ML-r2SCAN+rVV10 gives triclinic NaLi8ThZrCuTe9 (P-1) a cohesive energy Ec including the spin-orbit interaction of 3.45 eV atom⁻¹.

ML-r2SCAN+rVV10 predicts that melt-quenched amorphous SiO₂-TiO₂ (36 mol% TiO₂, balance SiO₂) (remark: a learned potential made the glass) has a mean bond length ⟨d⟩ of 1.710 Å.

ML-r2SCAN + spin-orbit coupling gives rhombohedral Ca4ZrO6 (R-3c) a valence-band spin-splitting constant of 0.0000 eV Å.

ML-r2SCAN gives a (100) slab of orthorhombic AgZnAsS4 (Pna21) a mean in-plane tensile surface stress of 0.07 N/m.